Machine-learning estimates, not calculations

Compound, Space group, System, Theory, Result
4H-SiC, P63mc, N on C's site next to S on Si's site, surrogate HSE06, "binding energy Eb (n-type limit, EF = Ec, energy released on pairing) 1.7 eV"
monoclinic hafnium(IV) oxide, "P2_1/c, monoclinic", Ta–Ti defect pair (Ta_Hf–Ti_Hf), ML-HSE06, "binding energy Eb (Ta_Hf^- + Ti_Hf^- ⇌ (Ta_Hf-Ti_Hf)^2-, energy released on pairing) 0.01 eV"